Machine-learning estimates, not calculations

ML-r2SCAN+rVV10 run on Ba(110) on AlF3(11−20) (rhombohedral trifluoride structure) (remark: this method failed a lab check: a work of adhesion's change between two substrates) finished: work of separation (WoS) = 0.61 J/m^2
ML-r2SCAN+rVV10 run on P6/mmm NbB2(10-11) on Pm-3m Ba3SnO(110) finished: work of interfacial separation = 1.12 J/m^2
ML-r2SCAN+rVV10 run on tetragonal FePt(001) on a cubic Na₂S(110) substrate (remark: this method failed a lab check: work of separation) finished: work of interfacial separation = 1.45 J/m^2
ML-r2SCAN+rVV10 run on P-3m1 TiSe2(0001) on P63mc GaN(10-10) (remark: this method failed a lab check: work of separation) finished: work of interfacial separation = 0.52 J/m^2
ML-r2SCAN+rVV10 run on orthorhombic PtGe₂(110) on a trigonal SrZn₂As₂(0001) substrate (remark: this method failed a lab check: work of separation) finished: work of interfacial separation = 0.78 J/m^2
ML-r2SCAN+rVV10 run on cubic BaMoO₃(111) on a cubic ScPd₃(111) substrate finished: work of interfacial separation = 3.36 J/m^2
ML-r2SCAN+rVV10 run on tetragonal W₅Si₃(101) on a β-BaCu₄S₃(010) substrate (remark: this method failed a lab check: work of separation) finished: work of interfacial separation = 1.39 J/m^2
ML-r2SCAN+rVV10 run on I4/mmm Y2BiO2(001) on Fm-3m InTe(100) finished: work of interfacial separation = 1.96 J/m^2
ML-r2SCAN+rVV10 run on Ga(010)/MoSi₂(101) interface (remark: this method has passed no lab check, and failed one on pairs that react) finished: work of separation (WoS) = 2.34 J/m^2
ML-r2SCAN+rVV10 run on MoSi2-type TaNi₂(110) on a rhombohedral RbErS₂(101̄4) substrate (remark: this method failed a lab check: work of separation) finished: work of interfacial separation = 1.51 J/m^2
ML-r2SCAN+rVV10 run on tetragonal AgLaOS(001) on a cubic ScPtSb(100) substrate finished: work of interfacial separation = 1.51 J/m^2
ML-r2SCAN+rVV10 run on fcc Th(100) on a monoclinic ZnV₂O₆(001) substrate (remark: this method failed a lab check: work of separation) finished: work of interfacial separation = 3.27 J/m^2
ML-r2SCAN+rVV10 run on orthorhombic Y₃TaO₇(100) on a cubic TiPtGe(110) substrate finished: work of interfacial separation = 1.93 J/m^2
ML-r2SCAN+rVV10 run on P4/nmm CaHCl(001) on P212121 As2O5(100) finished: work of interfacial separation = 0.87 J/m^2
ML-r2SCAN+rVV10 run on tetragonal Ta₂B(001) on a cubic CsCl(100) substrate (remark: this method failed a lab check: work of separation) finished: work of interfacial separation = 0.88 J/m^2
ML-r2SCAN+rVV10 run on tetragonal CuGaSe₂(101) on an orthorhombic KCuO₂(110) substrate finished: work of interfacial separation = 0.35 J/m^2
ML-r2SCAN+rVV10 run on orthorhombic CaZrO₃(001) on a cubic ZnSe(110) substrate finished: work of interfacial separation = 0.99 J/m^2
ML-r2SCAN+rVV10 run on trigonal Tm₂O₂S(0001) on a rhombohedral Sb₂Te₃(0001) substrate finished: work of interfacial separation = 0.32 J/m^2
ML-r2SCAN+rVV10 run on Cmcm SrSn(001) on I4/mcm TlInTe2(211) (remark: this method failed a lab check: work of separation) finished: work of interfacial separation = 0.83 J/m^2
ML-r2SCAN+rVV10 run on bcc Mo(110) on an orthorhombic AlTaO₄(010) substrate (remark: this method failed a lab check: work of separation) finished: work of interfacial separation = 1.93 J/m^2
ML-r2SCAN+rVV10 run on cubic Cs₂TeCl₆(110) on a zinc-blende AlSb(110) substrate finished: work of interfacial separation = 0.74 J/m^2
ML-r2SCAN+rVV10 run on orthorhombic CsCuO(100) on a tetragonal K₂PdCl₄(001) substrate finished: work of interfacial separation = 0.52 J/m^2
ML-r2SCAN+rVV10 run on rock-salt NdS(100) on an orthorhombic PdP₂O₆(010) substrate (remark: this method failed a lab check: work of separation) finished: work of interfacial separation = 1.5 J/m^2
ML-r2SCAN+rVV10 run on tetragonal Ta₂Ni(101) on a tetragonal W₅Si₃(100) substrate finished: work of interfacial separation = 4.44 J/m^2